Estimates for ideal, clean interfaces

[ML-r2SCAN+rVV10] orthorhombic Pd₃S(111)/tetragonal SrNb₄O₆(001): separation work = 1.81 J m⁻²
[ML-r2SCAN+rVV10] γ-AgI(110)/tetragonal InGaSb₂(112) [zincblende (110)]: separation work = 0.67 J m⁻²
[ML-r2SCAN+rVV10] palmierite-type Ba₃V₂O₈(0001)/cubic K₂SiF₆(111): separation work = 0.7 J m⁻²
[ML-r2SCAN+rVV10] hexagonal MoC(101̄0)/cubic LaCd(111): separation work = 2.99 J m⁻²
[ML-r2SCAN+rVV10] cubic SrZrO₃(100)/spinel ZnCr₂O₄(100): separation work = 2.15 J m⁻²
[ML-r2SCAN+rVV10] tetragonal PaAs₂(001)/defect chalcopyrite ZnIn₂Se₄(100) (remark: this method failed a lab check: work of separation): separation work = 0.69 J m⁻²
[ML-r2SCAN+rVV10] Na(110) in contact with HfN(110) (remark: this method has passed no lab check, and failed one on pairs that react): ideal work of separation (W_sep) = 1.46 J m⁻²
[ML-r2SCAN+rVV10] tetragonal FePt(101)/cubic LiCl(100) (remark: this method failed a lab check: work of separation): separation work = 0.4 J m⁻²
[ML-r2SCAN+rVV10] monoclinic NbAs₂(101̄)/hexagonal BaAgSb(101̄2) (remark: this method failed a lab check: work of separation): separation work = 1.15 J m⁻²
[ML-r2SCAN+rVV10] delafossite PtCoO₂(011̄2)/L21 Co₂FeAl(110): separation work = 3 J m⁻²
[ML-r2SCAN+rVV10] Nb(110) in contact with Pd₂Si(101̄1) (remark: this method has passed no lab check, and failed one on pairs that react): ideal work of separation (W_sep) = 3.46 J m⁻²
[ML-r2SCAN+rVV10] Fm-3m ScB12(110) on Cmcm HfSi2(001): separation work = 3.04 J m⁻²
[ML-r2SCAN+rVV10] orthorhombic Nb₂C(100)/cubic FeCo(110): separation work = 3.3 J m⁻²
[ML-r2SCAN+rVV10] hexagonal Ru(0001)/cubic Sc₃InN(111): separation work = 4.37 J m⁻²
[ML-r2SCAN+rVV10] fcc Ni(111)/trigonal La₂O₂S(0001) (remark: this method failed a lab check: work of separation): separation work = 1.26 J m⁻²
[ML-r2SCAN+rVV10] TaN(101̄0) (P6̄m2)/orthorhombic PdF₄(010) (remark: this method failed a lab check: work of separation): separation work = 4.15 J m⁻²